ML-r2SCAN+rVV10 predicts that a neutral Be vacancy in Be8As5I (Cm) (Be-rich) has a defect formation enthalpy ΔH_f of 0.59 eV.
ML-DD-RSH-CAM predicts that a Li(Pt) center in Cd₂PtO₄ (Pbam) (remark: further charges may be stable) has a (+1/0) thermodynamic transition level above the valence band edge of 0.61 eV.
an ML model of the study of adsorption in HSE06 (starting from r2SCAN's structures) gives an IrGe(001) slab (Pnma) a HSE06-calculated hydrogen adsorption energy ΔE_H of -0.65 eV.
ML-HSE06 predicts that AgTlCdBr₆ (P312) has an estimated band gap of 1.28 eV.